README: all listed values are machine-learned estimates of what the stated method would give and should not be cited as calculations or measurements. Some random noise has been added.

For the interfacial work of separation for an interface holding a sheet density of 1.2e15 N atoms per cm² between Cd(0001) and Mo-ended cubic perovskite-type SrMoO3(001) (remark: not checked against measurements), the surrogate r2SCAN value is about 0.17 J/m2.
Checked the surrogate HSE06 complex binding energy (sum of the two neutral formation energies minus that of the neutral pair) for interstitial Pd directly beside the Br_O substitutional defect in Al2O3 (R-3c) and got about 0.5 eV.
Going by surrogate HSE06, the pair stabilization energy (energy saved by combining two neutral defects into a neutral complex) for W substituting for Si adjacent to Al at an interstitial site in hafnon, HfSiO4 should be 4.17 eV.
Within the surrogate HSE06 approximation, the pair binding strength (energy by which the neutral pair lies below its separate neutral constituents) for a single Mo interstitial in the first coordination shell of one Hf atom in an interstitial position in ZrO2 takes the value 0.0 eV.
